Estimated by a model fitted to DFT

ScNi2(100)/zirconium digermanide (010) stack
functional: ML-r²SCAN+rVV10
work of separation: 3.39 J/m²

Ir(001) on VC(110) (rock salt structure)
functional: ML-r²SCAN+rVV10
remark: this method has passed no lab check, and failed one on pairs that react
work of separation: 5.55 J/m²

silver(110)/Mo5Ge3(110) stack
functional: ML-r²SCAN+rVV10
work of separation: 2.42 J/m²

pentatungsten trisilicide (100)/YGa2(11-20) stack
functional: ML-r²SCAN+rVV10
work of separation: 2.45 J/m²

I4/m Ti5Se4(100) on Fm-3m Pt(111)
functional: ML-r²SCAN+rVV10
work of separation: 2.54 J/m²

potassium(110)/cobalt monosilicide (001) interface
functional: ML-r²SCAN+rVV10
remark: this method has passed no lab check, and failed one on pairs that react
work of separation: 1.27 J/m²

Pm-3m ScRh3(110) on P21/m Nb2Se3(10-1)
functional: ML-r²SCAN+rVV10
work of separation: 1.97 J/m²

silicon diselenide (100)/cadmium diphosphide (100) stack
functional: ML-r²SCAN+rVV10
work of separation: 0.21 J/m²